Estimates, from a fitted model

> what's the room-temperature ML-estimated static dielectric constant of B3DyO10Sr4?
10.9

For GdAl<sub>7</sub>O<sub>12</sub>, the room-temperature ML-estimated ε_0 is 12.5.